Estimates from a network trained on simulations:

Q: What does ML-r2SCAN+rVV10 give for La4N2Te2Se (space group C2/m)?
A: The electron band mass is 0.80 m0.

Task: estimate the ML-r2SCAN result for sodium selenate (space group Pnma).
Answer: electron band mass 0.58 m0

Q: What does ML-r2SCAN give for Rb2ZrAs2O6 (space group P-3m1)?
A: The electron band mass is 1.19 m0.

Task: estimate the ML-r2SCAN+rVV10 result for InBrCl2 (space group C2/c).
Answer: electron band mass 0.50 m0

Task: estimate the ML-r2SCAN result for LiSm2YTe5 (space group Immm).
Answer: electron band mass 0.40 m0

Task: estimate the ML-r2SCAN result for Ca2Mg3Be3Ni4O12 (space group I-42m).
Answer: electron band mass 2.9 m0

Q: What does ML-HSE06 with spin-orbit coupling where it matters, over all directions give for C10H13NO2S (space group P-1)?
A: The electron band mass is 5.0 m0.

Q: What does ML-r2SCAN give for Cu3(AsO4)2·H2O (space group C2/c)?
A: The electron band mass is 11.4 m0.

Task: estimate the ML-HSE06 with spin-orbit coupling where it matters, over all directions result for Ba7Al10CrO25 (space group R3) (carriers: electrons).
Answer: electron band mass 21.1 m0

Q: What does ML-r2SCAN+rVV10 give for Rb2TlInBr4 (space group P2/m)?
A: The electron band mass is 0.51 m0.

Q: What does ML-r2SCAN give for SrZr4(AsO4)6 (space group R-3)?
A: The electron band mass is 4.5 m0.

Q: What does ML-r2SCAN+U give for MnI2·2H2O (space group C2/m)?
A: The electron band mass is 1.04 m0.